Surrogate-model predictions

{"compound": "hexagonal Al5C3N(0001) with a cubic LaCd(111) overlayer", "method": "estimated r2SCAN+rVV10", "remark": "this method failed a lab check: work of separation", "work of separation [J/m²]": 1.21}